The following values are all machine-learning estimates of the named functional's results, rather than calculations or measurements. Some random noise has been added.

What does surrogate HSE06 hybrid DFT give for the complex binding energy for neutral defects (energy released on pairing) of the Ni_Zr–Te_O center in zircon (ZrSiO4)? 4.4 eV.
Q: What is the surrogate r2SCAN meta-GGA segregation energy (dopant energy at the best interface site minus that inside the semiconductor) for the Y5Ge3/silicon (111) interface with one phosphorus atom in place of a host Si atom (remark: an idealized interface)? A: about -1.1 eV.
The surrogate r2SCAN meta-GGA functional places the best-site segregation energy for potassium on silicon (001) with molybdenum at an interstitial site at the interface (remark: an idealized interface) at -0.6 eV.
The surrogate r2SCAN+rVV10 functional places the interfacial work of separation for a layer of cobalt (0001) on a substrate of disilicon dinitride oxide (110) with chlorine at an areal density of 13.2 nm^-2 sandwiched between them (remark: this method failed its lab check) at 1.1 J/m2.
Modelling the niobium (110)/molybdenum dioxide (010) interface with 3.7 atoms/nm² of phosphorus (remark: this method has passed no lab check, and failed one on pairs that react) with surrogate r2SCAN+rVV10, one finds that the impurity-modified work of separation is 3.0 J/m2.
Applied to interstitial aluminum at the plane of contact between palladium and silicon (001) (remark: an idealized interface), surrogate r2SCAN meta-GGA gives the solute segregation energy (energy with the dopant at its preferred interface site less that with it in the semiconductor) as about -3.88 eV.
The surrogate HSE06 hybrid DFT prediction for the association energy (positive means attraction) for neutral defects of an Ag–Si defect pair (Ag<sub>Y</sub>–Si<sub>O</sub>) in cubic Y<sub>2</sub>O<sub>3</sub> is 3.9 eV.
As for a pair made of Ti at the Sn position and the Ag interstitial in α-SnO, the binding energy (positive if they attract) (between neutral defects) with surrogate HSE06 hybrid DFT comes out at 0.81 eV.
What does surrogate HSE06 hybrid DFT give for the binding energy Eb (neutral pair from neutral constituents, energy cost of separating the pair) of vanadium on Ge's site next to interstitial O in diamond-cubic Ge (Fd-3m)? 1.9 eV.
In this work, the separation energy per unit area (after relaxation, impurity kept on the side that minimizes the energy) for molybdenum disilicide (101) covered first with boron impurities at 8.3e14 cm⁻² and then with bismuth (0001) (remark: not checked against measurements) at the surrogate r2SCAN meta-GGA level is 0.4 J/m2.
We report the surrogate HSE06 hybrid DFT attachment energy (one extra neutral interstitial joining a neutral cluster, positive if bound) for a single ZnV defect in diamond cubic Si (Fd-3m) after capturing a single niobium interstitial as 3.05 eV.
If you need the interface segregation energy for oxygen at an interstitial site located at the SiGe (001)/ScAg (relaxed from COD 1509537) boundary (remark: an idealized interface), surrogate r2SCAN meta-GGA gives -2.6 eV.
Surrogate HSE06 hybrid DFT predicts the E_bind (energy released on pairing) for neutral pair from neutral constituents for Sr replacing Si adjacent to Li at an interstitial site in zinc-blende Si₀.₅Ge₀.₅ (long-range-ordered alloy) to be 2.0 eV.
Our surrogate r2SCAN meta-GGA estimate of the interface segregation energy for interstitial tungsten at an interface site in the platinum digermanide/germanium (001) stack (remark: an idealized interface) is -3.0 eV.
With surrogate HSE06 hybrid DFT, the binding energy (positive if they attract) (between neutral defects) for the (Ag_{B} + Al_{i}) complex in cubic boron arsenide is 2.8 eV.
